Estimates, from a fitted model

Columns: ML-estimated direct gap [eV]; ML-estimated band gap [electron-volts]
NaCdBr3 4.5 4.10
NiGeWO6 3.4 3.07
Cu3Pd0.02N0.97S0.03 1.6 1.33
Hg2AuCl7 2.6 2.36
CsAgS4 2.6 2.19
BaCu2O3 (Immm) 1.8 1.13
Rb2PtO2 2.8 2.05
Sr2BiNbO6 3.3 2.88